This document contains no calculations or measurements, only machine-learned estimates of what each named method would give. Some random noise has been added.

The complex binding energy (energy cost of separating the pair) for neutral defects that surrogate HSE06 assigns to the Ca-vacancy pair (Ca_{Ga}–Vac_{Ga}) in ZnGaInO4 (No. 10, atomically ordered alloy) is -0.27 eV.
For N on Ge's site next to Si on Ge's site in diamond-cubic Ge (Fd-3m), surrogate HSE06 gives the association energy (> 0 is attractive) for neutral defects as 0.2 eV.
The surrogate r2SCAN number for the interfacial segregation energy (energy at the preferred interface site, taking the semiconductor interior as zero) of Zn on the Ge sublattice placed at the Hf-on-Ge(100) interface (remark: an idealized interface) is about -1.8 eV.
The relaxed separation work for In(101)/RuO2(110) (rutile structure) with 4.1 atoms/nm² of O between film and substrate (remark: this method has passed no lab check, and failed one on pairs that react), according to surrogate r2SCAN+rVV10, is about 2.2 J/m^2.
The surrogate r2SCAN functional places the interfacial segregation energy (energy at the preferred interface site, taking the semiconductor interior as zero) for Zn on the Ge sublattice at the interface of Ge(110) with an overlayer of TaPd2 (remark: an idealized interface) at about -1.3 eV.
Density functional theory with surrogate r2SCAN puts the interfacial segregation energy (energy at the preferred interface site, taking the semiconductor interior as zero) for interstitial Li placed at the Cu (fcc)-on-SiGe(110) interface (remark: an idealized interface) at -1.1 eV.
Note on the Sb_O-Y_Ga complex in monoclinic indium gallium zinc oxide (InGaZnO4) (P2/m, long-range-ordered alloy): complex binding energy for neutral pair from neutral constituents (positive = bound) with surrogate HSE06 is about -0.2 eV.
For the (Ga_Ge–Al_i) defect complex in diamond-cubic germanium (Fd-3m), we find the surrogate HSE06 pairing energy (positive if bound) for neutral defects to be 1.77 eV.
The surrogate r2SCAN+rVV10 data give the relaxed work of separation (impurity left on the energetically preferred surface) for the Ir(111)/RuO2(110) (rutile structure) interface with 8.9e14 atoms/cm² of Ti (remark: this method has passed no lab check, and failed one on pairs that react) as 3.7 J/m^2.
